Output of a DFT surrogate for real and hypothetical materials (not first-principles results)

* 3C-SiC (100) covered by Nb$_3$Sb: ML-r²SCAN interfacial energy per unit area (γ$_{int}$) 2.04 J/m2
* 3C-SiC (110) covered by Au$_2$Bi: ML-r²SCAN interfacial energy per unit area (γ$_{int}$) 1.84 J/m2
* InP (110) covered by ZrPt$_3$: ML-r²SCAN interfacial energy per unit area (γ$_{int}$) 0.81 J/m2
* Si (100) covered by WRh$_3$, with Ge segregation: ML-r²SCAN interfacial energy per unit area (γ$_{int}$) -0.52 J/m2
* 4H-SiC (000-1) covered by WRh$_3$: ML-r²SCAN interfacial energy per unit area (γ$_{int}$) 0.51 J/m2
* Ga$_2$AsP (001) covered by Ba: ML-r²SCAN interfacial energy per unit area (γ$_{int}$) -2.03 J/m2
* GaAs (110) covered by HfC: ML-r²SCAN interfacial energy per unit area (γ$_{int}$) 0.73 J/m2
* Ga$_2$AsP (110) covered by Mo$_3$Si: ML-r²SCAN interfacial energy per unit area (γ$_{int}$) 1.48 J/m2